These calculated values have been blurred a little, so none is exact

Within approximate HSE06, Ca substituting for Hf as a nearest neighbour of one Y atom in place of a host Hf atom in monoclinic HfO2 is found to have a binding energy (positive if they attract) (Ca_Hf(-2) + Y_Hf(-1) → Ca_Hf–Y_Hf(-3)) of -0.62 eV.
Within approximate HSE06, Cl on O's site next to Cl on O's site in α-Al2O3 is found to have a pair binding energy at total charge +2 of 0.67 eV.
Within approximate HSE06, germanium substituting for silicon next to vanadium substituting for silicon in 4H-carborundum is found to have an association energy (Ge_Si× + vanadium_Si× -> (Ge_Si-vanadium_Si)×, isolated defects minus complex) of -0.19 eV.